About these data: all values are estimated by a machine-learned model of the named method and are neither calculated nor measured. Some random noise has been added.

ML-estimated r2SCAN predicts the minimum segregation energy (interface minus semiconductor interior, at the most favourable site) for Bi on a host lattice site placed at the IrO2-on-Si(110) interface (remark: an idealized interface) to be -1.51 eV.
Q: What is the ML-estimated HSE06 capture energy (drop in energy on adding one neutral interstitial to the neutral cluster) for interstitial Hf attached to the dopant-decorated vacancy Bi3V in germanium? A: 1.6 eV.
The energy of segregation (dopant at the optimal interface site minus dopant in the semiconductor) for Pd at an interstitial site in the interfacial region of Zr5Si3/Ge(110) (remark: an idealized interface), according to ML-estimated r2SCAN, is -2.0 eV.
We consider a single C atom replacing Si at the buried interface of ScNiSi-covered Si(001) (remark: an idealized interface), for which the ML-estimated r2SCAN interfacial dopant segregation energy is about -0.1 eV.
In this work, the minimum segregation energy (interface minus semiconductor interior, at the most favourable site) for one vanadium atom in an interstitial position at the interface of Yb3Ge5 on SiGe(001) (remark: an idealized interface) at the ML-estimated r2SCAN level is -1.68 eV.
In ML-estimated HSE06, the defect-pair binding energy (all species neutral, positive for attraction) associated with the 1NN complex of an extra H atom between lattice sites with substitutional Sb on the O site in Y2O3 is 3.50 eV.
For a single Cl interstitial at the Gd3Si5/SiGe(110) interface (remark: an idealized interface), the interfacial dopant segregation energy at the ML-estimated r2SCAN level of theory is -4.9 eV.
At the ML-estimated r2SCAN level, the interface segregation energy (lowest-energy interface site minus semiconductor bulk site) for Mg at a site normally held by Si at the boundary between Si(111) and a film of W5Si3 (remark: an idealized interface) is -2.60 eV.
For W on the B sublattice directly beside an extra Mn atom between lattice sites in cubic BN, ML-estimated HSE06 gives the pair stabilization energy (energy saved by combining two neutral defects into a neutral complex) as 0.9 eV.
System: an extra Cr atom between lattice sites at the Si(001) face beneath a layer of amorphous ScTaO4 (remark: an idealized interface; a learned potential made the glass); functional: ML-estimated r2SCAN; dopant segregation energy: about -0.33 eV.
Going by ML-estimated r2SCAN, the dopant segregation energy for Mg substituting for Ge at the Ge(001) face beneath a layer of W (remark: an idealized interface) should be about -1.9 eV.
This section concerns the nearest-neighbour pair of Cl occupying one C site and interstitial Al in 4H-SiC (remark: all defects neutral), whose defect-defect binding energy in ML-estimated HSE06 is about -0.2 eV.
Using ML-estimated HSE06, we find that the pair binding energy (energy of the isolated neutral defects minus that of the neutral pair) for Nb on the B sublattice adjacent to one Si atom in place of a host N atom in bulk hexagonal BN is 5.84 eV.
